Output of a DFT surrogate:

| Compound | System | Theory | Remark | Result |
|---|---|---|---|---|
| Im-3m Nb(100) on Ibam Ba2ZnSb2(010) | - | ML-r²SCAN+rVV10 with HSE06 band edges | this method failed a lab check | electron barrier 0.1 eV |
| fergusonite NdNbO4(110) on top of trigonal La2O3(0001) | - | ML-r²SCAN+rVV10 with HSE06 band edges | 4f levels left out | valence offset (film less substrate) -0.4 eV |
| 3C-Ag | dilute V impurity | ML-r2SCAN | - | heat of solution from its element 1.0 eV |
| kieserite (MgSO4·H2O) | - | ML-r2SCAN | - | bulk modulus 56 GPa |